Estimates, from a fitted model

For each compound: ML-estimated band gap [eV]; ML-estimated heat of formation [eV/atom]; ML-estimated shear modulus [GPa]
CaPb₂Br₂O₂ 3.26 -1.72 13
Tl₃Sb₀.₈As₀.₂S₃ 1.80 -0.36 6.8
Mg0.97Cd0.03P2 2.10 -0.52 25
Cd₃SbSe₄I 1.95 -0.52 13
Ba₃Ho₂O₅Cl₁.₈Br₀.₂ 5.02 -3.40 34
SmGaTe₃ [Ama2, No. 40] 0.78 -1.05 17
SrCd₂N₂ 1.02 -0.28 57
Mg₀.₄₇Cd₂.₅₃As₂ [P4₂/nmc, No. 137] 0.33 -0.26 22